ML-r2SCAN+rVV10 predicts that SrAl2Sb2 (P6_3/mmc, hexagonal) has a Pugh's ductility index (B/G) of 1.54. ML-r2SCAN predicts that Ca3LaEu5Pd6 (P4/mmm, tetragonal) has a Pugh's ductility index (B/G) of 2.28. ML-r2SCAN+U gives C3H3LiMnO6 (P213) a Pugh's ductility index (B/G) of 2.25. ML-r2SCAN predicts that Sc2Pt5InB2 (P4/mbm, tetragonal) has a Pugh's ductility index (B/G) of 3.69. ML-r2SCAN gives La2MnIr3 (P6_3/mmc, hexagonal) a Pugh's ductility index (B/G) of 3.20. ML-r2SCAN gives FeRuZn (P-62m, hexagonal) a Pugh's ductility index (B/G) of 2.81. ML-r2SCAN+rVV10 gives Ca3MgAs (P2_1/m, monoclinic) a Pugh's ductility index (B/G) of 1.72. ML-r2SCAN predicts that CoPd6Ta (P4/mmm) has a Pugh's ductility index (B/G) of 2.45. ML-r2SCAN gives In4Fe7Ni14HgTe10 (P4_2/mmc, tetragonal) a Pugh's ductility index (B/G) of 2.30. ML-r2SCAN gives Ca32Ga7Ag24Sn (I-43m, cubic) a Pugh's ductility index (B/G) of 2.28. ML-r2SCAN gives CaAu3Zn (I4mm, tetragonal) a Pugh's ductility index (B/G) of 6.11. ML-r2SCAN+rVV10 gives BaPb4S5 (Immm) a Pugh's ductility index (B/G) of 2.06. ML-r2SCAN predicts that Zn3Se2Sr2 (P-1, triclinic) has a Pugh's ductility index (B/G) of 1.90. ML-r2SCAN predicts that Pd4SnBi (F-43m, cubic) has a Pugh's ductility index (B/G) of 5.03. ML-r2SCAN gives Mg5Zn (Cm, monoclinic) a Pugh's ductility index (B/G) of 2.20. ML-r2SCAN gives Ba4SrSbAl5 (P-6m2) a Pugh's ductility index (B/G) of 1.50. ML-r2SCAN+rVV10 predicts that BaGa2Se3S (Cc) has a Pugh's ductility index (B/G) of 1.96. ML-r2SCAN predicts that Y6Mg3Ti16Bi2Au (I4/mcm, tetragonal) has a Pugh's ductility index (B/G) of 2.02. ML-r2SCAN gives Ni3PtAu (R-3m, rhombohedral) a Pugh's ductility index (B/G) of 2.67. ML-r2SCAN gives Ho2HfNi4Ge4 (Immm, orthorhombic) a Pugh's ductility index (B/G) of 1.66. ML-r2SCAN+U predicts that BaMn2(PO4)2 (P-1, triclinic) has a Pugh's ductility index (B/G) of 2.39. ML-r2SCAN predicts that ScAgW2O8 (Pc, monoclinic) has a Pugh's ductility index (B/G) of 2.73. ML-r2SCAN predicts that Zr2Sn3Zn2 (I4/mmm, tetragonal) has a Pugh's ductility index (B/G) of 2.01. ML-r2SCAN gives YPt2Sc3 (P6/mmm, hexagonal) a Pugh's ductility index (B/G) of 3.22. ML-r2SCAN gives ordered Ba0.5Sr0.5Sn (Cmcm, orthorhombic) a Pugh's ductility index (B/G) of 1.46. ML-r2SCAN predicts that Sr2Ho3AsO5 (P3_221, trigonal) has a Pugh's ductility index (B/G) of 1.98. ML-r2SCAN+rVV10 predicts that CaCoGe (P4/nmm, tetragonal) has a Pugh's ductility index (B/G) of 1.35. ML-r2SCAN predicts that La3YV4Ge2Pd4Ru4 (P4/mmm, tetragonal) has a Pugh's ductility index (B/G) of 2.74. ML-r2SCAN predicts that Y2Sc3S4 (P-3m1, trigonal) has a Pugh's ductility index (B/G) of 1.83. ML-r2SCAN gives LaCuO (R-3m, rhombohedral) a Pugh's ductility index (B/G) of 2.83. ML-r2SCAN predicts that DyRhIn5 (P4/mmm, tetragonal) has a Pugh's ductility index (B/G) of 2.03. ML-r2SCAN predicts that KLaW2O8 (C2/c, monoclinic) has a Pugh's ductility index (B/G) of 2.33.